These calculated values have been blurred a little, so none is exact

| Compound | Symmetry | Case | Method | Remark | Result |
|---|---|---|---|---|---|
| θ-Al2O3 | C2/m | N on O's site next to a vacancy of O | approximate HSE06 hybrid DFT | a lower state of N_O–v_O(+2) may be missing | (2+/3+) CTL above the VBM -0.13 eV |
| 4H-silicon carbide | P6₃mc | As(Si)–V(C) | approximate HSE06 hybrid DFT | - | pair binding energy for As(Si)⁺ + V(C)⁰ ⇌ (As(Si)-V(C))⁺ (positive means attraction) 1.5 eV |
| h-boron nitride | P6₃/mmc | Al(B)–V(B) | approximate HSE06 hybrid DFT | Al_B–v_B(-2) has rearranged away from the named sites; v_B can rearrange into a lower defect | pair binding energy for Al(B)⁰ + V(B)²⁻ ⇌ (Al(B)-V(B))²⁻ (positive means attraction) 2.27 eV |
| diamond cubic silicon | - | B(Si)–S(Si) | approximate HSE06 hybrid DFT | - | pair binding energy for B(Si)⁻ + S(Si)²⁺ ⇌ (B(Si)-S(Si))⁺ (positive means attraction) 0.82 eV |
| cubic scandium oxide | Ia3̄ | Si(Sc)–Zr(Sc) | approximate HSE06 hybrid DFT | - | (+/2+) CTL above the VBM 4.64 eV |
| wurtzite GaN | P63mc | Zn on Ga's site next to interstitial F | approximate HSE06 hybrid DFT | Zn_Ga–F_i can rearrange into a lower defect | acceptor ionization energy (−/0) 1.72 eV |
| alpha-quartz germanium dioxide | - | V(O)–V(O) | approximate HSE06 hybrid DFT | v_O–v_O(+2) may not be converged | pair binding energy for V(O)⁰ + V(O)²⁺ ⇌ (V(O)-V(O))²⁺ (positive means attraction) 0.8 eV |
| β-silicon nitride | P6₃/m | boron diffusing interstitially, +1 charge state | approximate HSE06 hybrid DFT | - | [0 0 1] migration barrier 0.79 eV |
| wurtzite aluminum nitride | - | Ge(Al)–Nᵢ | approximate HSE06 hybrid DFT | - | pair binding energy for Ge(Al)⁺ + Nᵢ⁻ ⇌ (Ge(Al)-Nᵢ)⁰ (positive means attraction) 0.89 eV |
| cubic indium oxide | - | N(O)–Zn(In) | approximate HSE06 hybrid DFT | - | (−/+) CTL above the VBM 2.14 eV |
| garnet YAG | Ia3̄d | nickel diffusing interstitially, neutral | approximate HSE06 hybrid DFT | - | 3D migration barrier 1 eV |
| monoclinic hafnium oxide | P2₁/c | Ca(Hf)–V(O) | approximate HSE06 hybrid DFT | the host may rearrange around Ca_Hf–v_O(+2); a lower state of Ca_Hf–v_O(+2) may be missing | (0/2+) CTL below the CBM 5.14 eV |
| carbon | Fd3̄m | As(C)–Be(C) | approximate HSE06 hybrid DFT | - | pair binding energy for As(C)⁺ + Be(C)²⁻ ⇌ (As(C)-Be(C))⁻ (positive means attraction) 2.33 eV |
| fcc rhodium | Fm3̄m | manganese–vacancy pair moving on the rhodium sublattice | approximate r2SCAN meta-GGA | - | 3D migration barrier 1.62 eV |
| low quartz (silica) | - | Zr(Si)–V(Si) | approximate HSE06 hybrid DFT | a lower state of Zr_Si–v_Si(+1) may be missing; Zr_Si–v_Si can rearrange into a lower defect | (0/+) CTL above the VBM 0.83 eV |
| β-gallium oxide | C2/m | tin diffusing interstitially, +4 charge state | approximate HSE06 hybrid DFT | r2SCAN's barrier changed by +0.36 eV from the smaller supercell to the larger, so it may not be converged in the cell's size; In r2SCAN a form with the displaced host atom further from the guest, or the host further rearranged, lies up to 0.5 eV below the lowest compact form | [0 0 1] migration barrier 1 eV |
| ZB gallium arsenide | - | Hᵢ–Hᵢ | approximate HSE06 hybrid DFT | - | pair binding energy for Hᵢ⁻ + Hᵢ⁺ ⇌ (Hᵢ-Hᵢ)⁰ (positive means attraction) 2.25 eV |
| monoclinic zirconia | - | F(O)–F(O) | approximate HSE06 hybrid DFT | - | pair binding energy for F(O)⁺ + F(O)⁺ ⇌ (F(O)-F(O))²⁺ (positive means attraction) -0.27 eV |
| HfSiO4 | I41/amd | P on Si's site next to a vacancy of Si | approximate HSE06 hybrid DFT | P_Si–v_Si(-3) may not be converged; P_Si–v_Si can rearrange into a lower defect | (3−/0) CTL above the VBM 2.76 eV |
| wurtzite beryllium oxide | P6₃mc | fluorine–vacancy pair moving on the oxygen sublattice, +3 charge state | approximate r2SCAN meta-GGA | The guest and the vacancy have formal charges of one sign, so they may repel, and be kept together only by the definition | migration barrier in the (0 0 1) plane 2.14 eV |
| fluorite-type calcium fluoride | Fm3̄m | lithium diffusing interstitially, +1 charge state | approximate HSE06 hybrid DFT | - | 3D migration barrier 1.02 eV |
| zincblende zinc selenide | - | Li(Zn)–Hᵢ | approximate HSE06 hybrid DFT | - | pair binding energy for neutral pair from neutral constituents (positive means attraction) 3.35 eV |
| InGaZnO4 | P2/m | F on O's site next to W on In's site, an ordered alloy | approximate HSE06 hybrid DFT | - | pair binding energy for F(O)⁺ + W(In)²⁺ ⇌ (F(O)-W(In))³⁺ (positive means attraction) -0.46 eV |
| bulk 2H-tungsten diselenide | P6₃/mmc | aluminum diffusing interstitially, +1 charge state | approximate r2SCAN meta-GGA | - | migration barrier in the (0 0 1) plane 0.99 eV |
| ZrSiO4 | I41/amd | vacancy of O next to interstitial H | approximate HSE06 hybrid DFT | - | (3−/2−) CTL above the VBM 6.24 eV |
| GaP | F-43m | F migration by the interstitial mechanism, zinc-blende, charge -1 | approximate r2SCAN meta-GGA | - | 3D migration barrier 0.88 eV |
| anatase (titanium dioxide) | - | Mg(Ti)–V(O) | approximate HSE06 hybrid DFT | Mg_Ti–v_O(+2) is lower with its parts further apart; the host may rearrange around Mg_Ti–v_O(+2) | (0/2+) CTL above the VBM 0.55 eV |
| rutile tin dioxide | P4₂/mnm | fluorine–vacancy pair moving on the oxygen sublattice, +1 charge state | approximate HSE06 hybrid DFT | The lowest form has the vacancy as far from the guest as the definition allows, so they may repel, and be kept together only by the definition; In r2SCAN, at the highest saddle, a mostly filled level lies 0.13 eV above the host's conduction edge, so with that method's gap the defect may not hold this charge there | 3D migration barrier 2.89 eV |
| HZO | Pc | C(O)–Mg(Hf), long-range-ordered alloy | approximate HSE06 hybrid DFT | - | (2−/−) CTL above the VBM 3.29 eV |
| bixbyite yttrium oxide | - | F(O)–N(O) | approximate HSE06 hybrid DFT | - | pair binding energy for F(O)⁺ + N(O)⁰ ⇌ (F(O)-N(O))⁺ (positive means attraction) 0.02 eV |